interface of Al0.1875Ga0.8125N with In0.0625Al0.375Ga0.5625N, pseudomorphic on AlN(0001) by ML-HSE06 + SOC (remark: this method failed a lab check) → CBO (In0.0625Al0.375Ga0.5625N relative to Al0.1875Ga0.8125N) 0.0 eV
In0.75Al0.25As/MgSe on InP(001) by ML-HSE06 + SOC (remark: this method failed a lab check) → CBO (MgSe relative to In0.75Al0.25As) 0.8 eV
Hg0.3125Mg0.6875Se0.75Te0.25/AlSb on GaSb(001) by ML-HSE06 + SOC (remark: this method failed a lab check) → CBO (AlSb relative to Hg0.3125Mg0.6875Se0.75Te0.25) 1.0 eV
GaSb/In0.5625Al0.4375Sb on GaSb(001) by ML-HSE06 + SOC (remark: this method failed a lab check) → CBO (In0.5625Al0.4375Sb relative to GaSb) 0.3 eV
Al0.875Ga0.125Sb/InAs0.125P0.875 on InP(110) by ML-HSE06 + SOC (remark: this method failed a lab check) → CBO (InAs0.125P0.875 relative to Al0.875Ga0.125Sb) -0.5 eV
interface of In0.5Ga0.5As with InAs0.125P0.875, pseudomorphic on AlAs0.4375Sb0.5625(001) by ML-HSE06 + SOC (remark: this method failed a lab check) → CBO (InAs0.125P0.875 relative to In0.5Ga0.5As) 0.3 eV
interface of Si0.875Ge0.125 with Si0.40625Ge0.59375, pseudomorphic on Si(001) by ML-HSE06 + SOC (remark: this method failed a lab check) → CBO (Si0.40625Ge0.59375 relative to Si0.875Ge0.125) 0.2 eV
interface of Zn0.25Cd0.5Mg0.25Se with Cd0.3125Mg0.6875Se, pseudomorphic on ZnTe(110) by ML-HSE06 + SOC (remark: this method failed a lab check) → CBO (Cd0.3125Mg0.6875Se relative to Zn0.25Cd0.5Mg0.25Se) 0.4 eV
interface of Hg0.6875Cd0.3125Te with Cd0.4375Mg0.5625Te, pseudomorphic on CdTe(001) by ML-HSE06 + SOC (remark: this method failed a lab check) → CBO (Cd0.4375Mg0.5625Te relative to Hg0.6875Cd0.3125Te) 1.3 eV
interface of In0.8125Al0.125Ga0.0625As with In0.75Al0.25As0.1875P0.8125, pseudomorphic on GaSb(001) by ML-HSE06 + SOC (remark: this method failed a lab check) → CBO (In0.75Al0.25As0.1875P0.8125 relative to In0.8125Al0.125Ga0.0625As) 0.5 eV
interface of Zn0.25Mg0.75S with In0.4375Al0.5625As0.4375P0.5625, pseudomorphic on InP(001) by ML-HSE06 + SOC (remark: this method failed a lab check) → CBO (In0.4375Al0.5625As0.4375P0.5625 relative to Zn0.25Mg0.75S) -0.2 eV
interface of In0.4375Al0.5625As with Al0.875Ga0.125As0.5625P0.4375, pseudomorphic on Al0.3125Ga0.6875As(001) by ML-HSE06 + SOC (remark: this method failed a lab check) → CBO (Al0.875Ga0.125As0.5625P0.4375 relative to In0.4375Al0.5625As) -0.2 eV
interface of AlAs0.9375Sb0.0625 with Al0.8125Ga0.1875As, pseudomorphic on GaAs(001) by ML-HSE06 + SOC (remark: this method failed a lab check) → CBO (Al0.8125Ga0.1875As relative to AlAs0.9375Sb0.0625) 0.1 eV
interface of InAs with Al0.9375Ga0.0625Sb, pseudomorphic on In0.6875Ga0.3125As(001) by ML-HSE06 + SOC (remark: this method failed a lab check) → CBO (Al0.9375Ga0.0625Sb relative to InAs) 1.2 eV
In0.1875Al0.125Ga0.6875As0.8125P0.1875/GaAs0.0625Sb0.9375 on InP(001) by ML-HSE06 + SOC (remark: this method failed a lab check) → CBO (GaAs0.0625Sb0.9375 relative to In0.1875Al0.125Ga0.6875As0.8125P0.1875) 0.5 eV
interface of Al0.375Ga0.625N with In0.375Ga0.625N, pseudomorphic on AlN(0001) by ML-HSE06 + SOC (remark: this method failed a lab check) → CBO (In0.375Ga0.625N relative to Al0.375Ga0.625N) -1.4 eV